# Approximate values from a learned model for materials that may not exist (not calculations)

ML-r2SCAN meta-GGA gives SnSe (#187) (remark: without LO-TO splitting) a highest Γ-point phonon frequency of 139 1/cm.
ML-PBEsol+U gives Pt₃La₄Ac₂Ca₃O₁₈ (#12) (remark: without LO-TO splitting) a highest Γ-point phonon frequency of 654 1/cm.
ML-r2SCAN meta-GGA gives Ag₃H₄AuS₁₆ (#62) (remark: without LO-TO splitting) a highest Γ-point phonon frequency of 1752 1/cm.
ML-r2SCAN+U gives RuSnCd₂O₆ (#14) (remark: without LO-TO splitting) a highest Γ-point phonon frequency of 715 1/cm.
ML-r2SCANh gives Sr₇C₃N₆F₈ (#11) (remark: without LO-TO splitting) a highest Γ-point phonon frequency of 2186 1/cm.
ML-r2SCAN meta-GGA predicts that FeK₂P₂O₇ (#113) (remark: without LO-TO splitting) has a highest Γ-point phonon frequency of 1178 1/cm.
ML-r2SCAN meta-GGA predicts that MgLi₂Cs₃PSeS (#11) (remark: without LO-TO splitting) has a highest Γ-point phonon frequency of 420 1/cm.
ML-r2SCAN meta-GGA predicts that Ga4As2O11 (P213) (remark: without LO-TO splitting) has a highest Γ-point phonon frequency of 922 1/cm.